ML-DFT (r2SCAN) predicts that the (001) surface of MnNBr3 (C2/m) (from the bulk band edges) has a valence band maximum below the vacuum level of 6.68 eV.

ML-DFT (r2SCAN) gives Ni2Th7O12 (Fmm2) a B<sub>0</sub> of 162 GPa.

an ML model of a dielectric-dependent hybrid+SOC predicts that NaSbO3/PbZrO3 on Ba0.5Sr0.5Hf0.25Sn0.75O3(001) (remark: this method failed a lab check) has a ΔE<sub>v</sub> (NaSbO<sub>3</sub> relative to PbZrO<sub>3</sub>) of -1.25 eV.

ML-DFT (r2SCAN) gives monoclinic Pt<sub>2</sub>Pd<sub>2</sub>ZrPr<sub>2</sub> (C2/m) an intrinsic resistivity at 300 K of 30.7 μΩ cm.

ML-hybrid DFT (HSE06) predicts that tetragonal Pd<sub>3</sub>ScLi<sub>4</sub> (P4mm) has an estimated VBM–CBM gap of 0.00 eV.

ML-DFT (r2SCAN) predicts that the YGe–InAs(001) interface has a γ<sub>int</sub> of -0.43 J/m².

ML-DFT (r2SCAN) predicts that monoclinic VGaSr<sub>2</sub>S<sub>6</sub> (C2) has an effective mass of a hole (m*<sub>h</sub>) of 1.27 mₑ.

ML-r2SCAN+rVV10 predicts that the VTe<sub>2</sub>/single-layer ZrSe<sub>2</sub> contact has an energy per unit area to separate the interface into unrelaxed slabs of 0.28 J/m².

an ML model of a dielectric-dependent hybrid+SOC predicts that the KNbO<sub>3</sub>/SrHf<sub>0.5</sub>Sn<sub>0.5</sub>O<sub>3</sub> interface, coherently strained to (001)-oriented Ba<sub>0.5</sub>Sr<sub>0.5</sub>TiO<sub>3</sub> (remark: this method failed a lab check) has a ΔE<sub>c</sub> (SrHf<sub>0.5</sub>Sn<sub>0.5</sub>O<sub>3</sub> relative to KNbO<sub>3</sub>) of 3.44 eV.

ML-r2SCAN+rVV10 with HSE06 band edges predicts that Fm-3m Co2MnSi(111) on Pnma BaI2(001), fit 3 (remark: this method failed a lab check) has a Φ<sub>Bn</sub> of 1.03 eV.

ML-DFT (r2SCAN) gives the NiAl–Si(001) interface a γ<sub>int</sub> of 1.09 J/m².

an ML model of a dielectric-dependent hybrid+SOC predicts that BaSnO3/CaZrO3 on La0.5Y0.5AlO3(001) (remark: this method failed a lab check) has a ΔE<sub>v</sub> (BaSnO<sub>3</sub> relative to CaZrO<sub>3</sub>) of -0.34 eV.

ML-DFT (r2SCAN) gives K2TeO4 (Fddd) an electron effective mass m* of 0.65 mₑ.

ML-DFT (r2SCAN) gives the Ni<sub>2</sub>Si–InAs(110) interface a γ<sub>int</sub> of 1.38 J/m².

ML-hybrid DFT (HSE06) predicts that an As-site vacancy (V<sub>As</sub>) in triclinic HgAs<sub>2</sub>S<sub>4</sub> (P1) (remark: further charges may be stable) has a (+/0) donor level above the valence band of 0.85 eV.

ML-r2SCAN+rVV10 predicts that tetragonal CrW<sub>4</sub>Si<sub>3</sub> (101) (I4/mcm) has a specific surface energy of 2.68 J/m².